Surrogate-model predictions

When the AlB2-type YbSi₂ (11-21)/anti-ThCr2Si2-type Gd₂BiO₂ (001) interface is calculated with ML-estimated r²SCAN+rVV10, the work of separation is 2.03 J/m². When P6/mmm VB2(10-11) on Fm-3m Fe3Al(110) is calculated with ML-estimated r²SCAN+rVV10, the work of separation is 4.63 J/m². When the rhombohedral RbIO₃ (11-20)/tetragonal Nd₂O₂Te (103) interface is calculated with ML-estimated r²SCAN+rVV10, the work of separation is 0.87 J/m². When the rhombohedral Ti₅Al₂C₃ (0001)/rhombohedral Sb₂TeSe₂ (0001) interface is calculated with ML-estimated r²SCAN+rVV10 (remark: this method failed a lab check: work of separation), the work of separation is 2.78 J/m². When P63/mmc ZrNi3(0001) on P-3m1 MgO2H2(0001) is calculated with ML-estimated r²SCAN+rVV10 (remark: this method failed a lab check: work of separation), the work of separation is 0.85 J/m². We ran ML-estimated r²SCAN+rVV10 on the orthorhombic NiSi (001)/trigonal CaMg₂Sb₂ (10-11) interface (remark: this method failed a lab check: work of separation) and found that its work of separation is 1.16 J/m². We ran ML-estimated r²SCAN+rVV10 on I4/mmm TiAl3(101) on Pm-3m PrCd(100) and found that its work of separation is 2.6 J/m². When the cubic Mg₃NF₃ (100)/cubic SrF₂ (110) interface is calculated with ML-estimated r²SCAN+rVV10, the work of separation is 0.89 J/m².